We used a machine-learned model to estimate what the named method would give for every value below; these are not calculations or measurements. Some random noise has been added.

Property: association energy (energy released on pairing, with all species neutral); system: Si containing Ba at a site normally held by Si and interstitial Mo as nearest neighbours; estimated HSE06 value: 2.8 eV.
The predicted relaxed film-substrate work of separation for the Nb(110)-on-TiO2-ended BaTiO3(001) (cubic perovskite structure) interface carrying H at an areal density of 12.6 nm^-2 (remark: this method failed a lab check: a work of adhesion's change between two substrates), using estimated r2SCAN+rVV10, is 2.10 J/m2.
At the estimated r2SCAN level, the solute segregation energy (energy with the dopant at its preferred interface site less that with it in the semiconductor) for the N_Si substitutional defect at the interface of Mg on Si(110) (remark: an idealized interface) is about -2.89 eV.
System: the first-neighbour pair formed by an extra Mn atom between lattice sites and an extra Sc atom between lattice sites in silicon (remark: all defects neutral); functional: estimated HSE06; defect-pair binding energy: 1.33 eV.
In this work, the relaxed separation work for Cd(0001) bonded to B-ended Ta2B(001) (CuAl2 structure) with 11.0 atoms of Cl per square nanometre in between (remark: this method has passed no lab check, and failed one on pairs that react) at the estimated r2SCAN+rVV10 level is 0.89 J/m2.
Estimated HSE06 | an interstitial F atom directly beside substitutional Cr on the Si site in silicon | neutral-pair binding energy (positive when the pair is more stable than its separate neutral parts) | 0.96 eV
Density functional theory with estimated r2SCAN puts the segregation energy (final minus initial energy as the dopant leaves the semiconductor interior for the best interface site) for a single Ti interstitial at the buried interface of amorphous Ba0.8La0.2O1.1-covered Si(001) (remark: an idealized interface; a learned potential made the glass) at -0.2 eV.
For an overlayer of Mg(0001) on NbC(001) (rock salt structure) with 6.4 atoms of B per square nanometre at the buried interface (remark: this method has passed no lab check, and failed one on pairs that react), the film-substrate work of separation (including relaxation, with the impurity remaining on the surface where it is more stable) expected from estimated r2SCAN+rVV10 is about 1.96 J/m2.
System: an interface holding 12.1 atoms of Mg per square nanometre between Tl(0001) and Ti-ended Ti2AlN(0001) (211 MAX structure) (remark: this method has passed no lab check, and failed one on pairs that react); functional: estimated r2SCAN+rVV10; relaxed work of separation (impurity left on the energetically preferred surface): 1.46 J/m2.
The estimated r2SCAN+rVV10 number for the relaxed work of separation (impurity left on the energetically preferred surface) of MoB(112) (α-MoB structure) coated with TiN(001), with B at an areal density of 10.4 nm^-2 at the boundary (remark: this method has passed no lab check, and failed one on pairs that react) is 2.9 J/m2.
